# Machine-learning estimates for materials that may not exist

Task: estimate the ML-r2SCAN+rVV10 result for a MgGeN₂(100)/Te(101̄0) stack (remark: this method failed a lab check).
Answer: ideal work of separation 0.76 J/m^2

Q: What does ML-r2SCAN+rVV10 give for an YRh₂(111)/Pd₃S(001) stack (remark: this method failed a lab check)?
A: The ideal work of separation is 3.60 J/m^2.

Task: estimate the ML-r2SCAN+rVV10 result for a Ni₃B(011)/Cu₂O(111) stack (remark: this method failed a lab check).
Answer: ideal work of separation 2.74 J/m^2

Q: What does ML-r2SCAN+rVV10 give for a tetragonal MoO₂(101)/MoO₃(100) stack (remark: this method failed a lab check)?
A: The ideal work of separation is 1.33 J/m^2.

Task: estimate the ML-r2SCAN+rVV10 result for a GaP(110)/InGaO₃(0001) stack (remark: this method failed a lab check).
Answer: ideal work of separation 0.98 J/m^2

Task: estimate the ML-r2SCAN+rVV10 result for Cmcm TiSi2(010) on P4/nmm LaOF(001) (remark: this method failed a lab check).
Answer: ideal work of separation 1.41 J/m^2

Task: estimate the ML-r2SCAN+rVV10 result for an orthorhombic BiVO₄(001)/YPtSb(110) stack (remark: this method failed a lab check).
Answer: ideal work of separation 1.25 J/m^2

Task: estimate the ML-r2SCAN+rVV10 result for a Ta₂C(101̄0)/Ca₂SnO₄(010) stack (remark: this method failed a lab check).
Answer: ideal work of separation 4.15 J/m^2